{"formula": "BaS", "sg": "Fm-3m", "case": "interstitial Ba", "xc": "ML-DD-RSH-CAM", "remark": "further charges may be stable", "ε(+1/0) − E_v [eV]": 3.75}
{"formula": "amorphous N44Si33B23 at 2.854 g/cm³", "xc": "ML-r²SCAN+rVV10", "remark": "a learned potential made the glass", "energy of formation [eV/atom]": -0.74}
{"formula": "TiN (001)/Hf-terminated SrHfO3 (010) (orthorhombic perovskite type) stack", "xc": "ML-r²SCAN+rVV10 with HSE06 band edges", "electron injection barrier [eV]": 1.50}
{"formula": "In0.25Al0.75P/In0.1875Al0.75Ga0.0625P heterojunction (substrate: GaAs(001))", "xc": "ML-HSE06 + spin-orbit coupling", "remark": "this method failed a lab check", "VBM of the first layer relative to the second layer [eV]": -0.02}
{"formula": "amorphous Ti41Si33Al26 oxide", "xc": "ML-r2SCAN meta-GGA", "remark": "a learned potential made the glass", "predicted E_gap (incl. tail states) [eV]": 3.01}
{"formula": "SrS2O6", "sg": "R-3m", "xc": "ML-r2SCAN meta-GGA", "remark": "without LO-TO splitting", "maximum zone-center phonon frequency (no LO-TO splitting) [cm⁻¹]": 1233}
{"formula": "AgMg (110)/BaO (110) (rock salt type) stack", "xc": "ML-r²SCAN+rVV10", "remark": "this method failed a lab check", "work of separation (WoS) [J m-2]": 1.13}
{"formula": "Rh2Sn/Si (001) stack", "xc": "ML-r²SCAN with HSE06 band edges", "remark": "this method failed a lab check", "electron injection barrier [eV]": 0.64}